Machine-learning estimates, not calculations

monoclinic hafnium oxide, complex of an interstitial H atom and a Si-for-O substitution (H<sub>i</sub>–Si<sub>O</sub>) by ML-predicted HSE06 hybrid DFT (remark: shallow levels aren't counted) -> transition level ε(+5/+3) measured from the VBM 2.2 eV